Output of a DFT surrogate for known or invented materials (not first-principles results):

| Compound | Symmetry | Functional | High-frequency dielectric constant ε_∞ (r2SCAN) |
|---|---|---|---|
| InSb3O6 | Pbca, no. 61 | ML-r2SCAN | 4.9 |